Source of all values: a machine-learned model estimating the named method's output, not calculations or measurements. Some random noise has been added.

ML-predicted HSE06 puts the neutral binding energy (referenced to the two isolated neutral defects, positive if pairing is favoured) for the first-neighbour pair formed by one Au atom in place of a host In atom and one Na atom in an interstitial position in bixbyite In2O3 at 2.1 eV.
The entry for a single Ag interstitial and O occupying one Sb site in adjacent positions in the GaSb (F-43m) lattice records the ML-predicted HSE06 defect-pair binding energy (all species neutral, positive for attraction) as 1.0 eV.
The ML-predicted HSE06 data give the pair binding energy for a defect pair in CdTe (F-43m) with substitutional C on the Te site next to a single Sc interstitial (remark: all defects neutral) as 3.59 eV.
In the case of As occupying one C site directly beside an extra N atom between lattice sites in SiC (F-43m), the neutral-pair binding energy (positive when the pair is more stable than its separate neutral parts) from ML-predicted HSE06 is 1.44 eV.
Entry for C on the N sublattice and an interstitial Au atom in adjacent positions in the GaN lattice: ML-predicted HSE06 pair binding energy (energy of the isolated neutral defects minus that of the neutral pair) = 1.14 eV.
The pairing energy (isolated neutral defects minus neutral pair, positive if bound) that ML-predicted HSE06 assigns to a pair of adjacent defects in zircon, ZrSiO4 comprising an extra Mn atom between lattice sites and the S_i defect is 3.0 eV.
Based on ML-predicted HSE06, the binding energy for the nearest-neighbour configuration of the P-on-O substitution and Sb on the O sublattice in litharge-type SnO (remark: all defects neutral) is estimated at 0.6 eV.
This section concerns a defect pair in α-Al2O3 with Ag at a site normally held by Al next to Si on the Al sublattice, whose pair binding energy (energy of the isolated neutral defects minus that of the neutral pair) in ML-predicted HSE06 is 6.34 eV.
[ML-predicted HSE06] The neutral binding energy (referenced to the two isolated neutral defects, positive if pairing is favoured) for the vanadium interstitial next to Bi substituting for O in La2O3 (P-3m1) is 3.34 eV.
Property: neutral-pair binding energy; system: interstitial O paired with the Si-on-O substitution at nearest-neighbour distance in litharge-type SnO; ML-predicted HSE06 value: 1.4 eV.
Evaluating the pair binding energy (neutral charge states, negative if unbound) for one F atom in an interstitial position immediately neighbouring the Ga vacancy in zinc-blende GaSb with ML-predicted HSE06 gives 1.25 eV.
